Predictions of a model fitted to DFT for real and hypothetical materials (not first-principles results)

[ML-HSE06 hybrid DFT] Sr5Nb4O15 [P-3m1]: predicted band gap = 4.1 eV
[ML-r2SCAN meta-GGA] Y3Lu3Hf2O13 [Pmn21, No. 31], (010) surface plane: E_vac − E_VBM = 6.2 eV
[ML-r2SCAN meta-GGA] film of Y3Au2 on Si(001), with F segregated at the interface: interfacial energy σ = -1.4 J/m^2
[ML-r²SCAN+rVV10] interface between La(111) and CoSi2(111) (remark: this method failed a lab check): ideal work of separation = 3.5 J/m^2
[ML-r2SCAN meta-GGA] film of MoRh3 on H-terminated diamond(111): interfacial energy σ = 1.4 J/m^2
[ML-r²SCAN with HSE06 band edges] film of ScIn3 on H-terminated diamond(111) (remark: this method failed a lab check): electron injection barrier = 4.7 eV
[ML-r2SCAN meta-GGA] SrCa6MgAl5As2 [P21/m, No. 11]: bulk modulus B_0 = 41 GPa
[ML-r2SCAN meta-GGA] La6ZnGa5 [Immm]: shear modulus G = 27 GPa
[ML-r2SCAN meta-GGA] BaLaCa14 [Fm-3m, No. 225]: plasma frequency ω_p = 1.9 eV
[ML-r2SCAN meta-GGA] CuRhMnO6 [P-421m, No. 113]: shear modulus G = 81 GPa
[ML-r2SCAN meta-GGA] yttrium orthoborate (YBO3) [P-1, No. 2]: hole effective mass = 2.9 m_0
[ML-r2SCAN meta-GGA] film of Pd5B2 on AlSb(110): interfacial energy σ = -0.1 J/m^2